Machine-learning estimates, not calculations

Ru(10-10) (P63/mmc) on top of MoSi2(101) (I4/mmm)
functional: surrogate r2SCAN+rVV10
W_sep: 5.16 J m-2